Rough figures, taken from calculations and perturbed at random.

We consider a pair made of an interstitial F atom and an interstitial F atom in 4H-SiC, for which the approximate r²SCAN (0/-2) charge transition level above the VBM is 1.8 eV.
Here the (-3/-4) charge transition level below the CBM for Si on Hf's site next to Ti on Hf's site in HfSiO4 (I41/amd) (remark: Si_Hf–Ti_Hf(-4) may not be converged) is given by approximate HSE06 as about 0.82 eV.
[approximate r²SCAN] The energy of segregation to the interface from within GaAs for magnesium sitting on aluminum or gallium sites where the AlAs layer meets the underlying GaAs(001) (0.78×10¹⁴ per cm²) is 0.04 eV.
We report the approximate r2SCAN+rVV10 with HSE06 band edges hole barrier from LiCl into CdTe for CdTe(110) (F-43m) covered by LiCl(100) (Fm-3m) as about -2.35 eV.
At the approximate HSE06 with spin–orbit coupling level, the hole barrier from Hg₀.₁₈₇₅Zn₀.₈₁₂₅Te into ZnTe for a HgZnTe (Hg content 18.75%)/ZnTe heterostructure on a (001) ZnTe substrate is 0.06 eV.
Modelling AlSb/Al0.375Ga0.625Sb on GaSb(110) with approximate HSE06 with spin–orbit coupling, one finds that the hole barrier from AlSb into Al₀.₃₇₅Ga₀.₆₂₅Sb is -0.31 eV.
Checked the approximate HSE06 pair binding energy (isolated defects minus complex) for n-type limit, E_F = E_c for a pair made of a substitutional B impurity at the Si site and an interstitial F atom in low quartz (SiO₂) (remark: B_Si–F_i(-2) is lower with its parts further apart; B_Si–F_i can rearrange into a lower defect; F_i can rearrange into a lower defect) and got -1.11 eV.
The approximate HSE06 number for the pair binding energy (isolated defects minus complex) for neutral defects of a pair made of a substitutional Sr impurity at the La site and an O vacancy defect in rhombohedral perovskite LaAlO₃ is 3.71 eV.
Approximate HSE06 (VASP, unrelaxed, k points: 2) | the As impurity occupying Si site 8 in the amorphous Ti₀.₆₂Si₀.₃₈ contact film on Si (sample 1, neighbouring atoms: 6 Ti and 2 Si) | segregation energy E_seg from the bulk | about -0.60 eV
